Estimated by a model fitted to DFT

* Fm-3m Al(100) on P63/mmc Zn(0001): ML-estimated r2SCAN+rVV10 work of separation per unit area 1.37 J m-2